Wherever a method is named below, the value is a machine-learned estimate of what it would give, not a calculation or measurement. Some random noise has been added.

This section concerns beryllium on the Si sublattice at an interface site in the Tl/SiGe(110) stack (remark: an idealized interface), whose best-site segregation energy (interface minus semiconductor interior) in estimated DFT (r2SCAN) is -0.5 eV.
Modelling one oxygen atom in an interstitial position at the interface that Si(001) forms with amorphous Hf2La2O7 (remark: an idealized interface; a learned potential made the glass) with estimated DFT (r2SCAN), one finds that the interfacial segregation energy (energy at the preferred interface site, taking the semiconductor interior as zero) is -1.1 eV.
As for the Al_i defect at the interface of Si(111) with an overlayer of Zr5Ge3 (remark: an idealized interface), the solute segregation energy (energy with the dopant at its preferred interface site less that with it in the semiconductor) with estimated DFT (r2SCAN) comes out at about -2.9 eV.
The table lists the estimated DFT (r2SCAN) interfacial segregation energy (energy at the preferred interface site, taking the semiconductor interior as zero) for amorphous Al2O3 on Si(001) with chlorine at an interstitial site at the interface (remark: an idealized interface; a learned potential made the glass) as -5.2 eV.
The estimated DFT (r2SCAN) data give the segregation energy per dopant atom for the F_i defect at the buried interface of amorphous TiO2-covered Si(001) (remark: an idealized interface; a learned potential made the glass) as -2.1 eV.
At the estimated DFT (r2SCAN) level, the segregation energy per dopant atom for indium occupying one Si site placed at the IrGa-on-Si(111) interface (remark: an idealized interface) is -1.38 eV.
The table lists the estimated DFT (r2SCAN) segregation energy (best interface site versus semiconductor bulk, negative values favour pile-up) for one titanium atom in an interstitial position at the Sb/Si(110) interface (remark: an idealized interface) as about -0.5 eV.
According to estimated DFT (r2SCAN), the interface segregation energy (referenced to the dopant inside the semiconductor, negative if the best interface site attracts it) for titanium at an interstitial site at the Si(111) face beneath a layer of Pd (remark: an idealized interface) equals -1.5 eV.
With the estimated DFT (r2SCAN) functional, the bulk-to-interface segregation energy for nickel at an interstitial site at the interface between Sr5Ge3 (relaxed from COD 8101451) and Ge(110) (remark: an idealized interface) works out to -1.7 eV.
When the tin-on-Si substitution at the interface between NbGe2 and SiGe(110) (remark: an idealized interface) is treated with estimated DFT (r2SCAN), the segregation energy is about -0.50 eV.
We consider a substitutional aluminum atom in the interfacial region of WNi4 (relaxed from COD 1523560)/Si(110) (remark: an idealized interface), for which the estimated DFT (r2SCAN) interface segregation energy (lowest-energy interface site minus semiconductor bulk site) is about -1.32 eV.
